crystal & symmetry & method & result \\
\hline
KCrP2S7 & No. 5 & ML-hybrid DFT (HSE06) & optical dielectric constant 4.60 \\
EuSbO4 & No. 15 & ML-r2SCAN and HSE06 & optical dielectric constant 4.01 \\
Ba3CdTa2O9 & P-3m1 & ML-DFT (r2SCAN) & r2SCAN high-frequency relative permittivity 4.37 \\
RbPb2F5 & No. 71 & ML-hybrid DFT (HSE06) & optical dielectric constant 2.82 \\
SrS3O10 & No. 14 & ML-hybrid DFT (HSE06) & optical dielectric constant 2.34 \\
cadmium thioaluminate & No. 82 & ML-hybrid DFT (HSE06) & optical dielectric constant 4.55 \\
CaMg2(CO3)3 & No. 9 & ML-DFT (r2SCAN) & optical dielectric constant 2.61 \\
Ca3Hf2O7 & No. 139 & ML-hybrid DFT (HSE06) & optical dielectric constant 3.68 \\